At the ML-HSE06 level, the (1 1 1̄) facet of MgCa₂O₃ [Cm, monoclinic] (from the bulk band edges) shows an E_vac − E_VBM of 5.0 eV.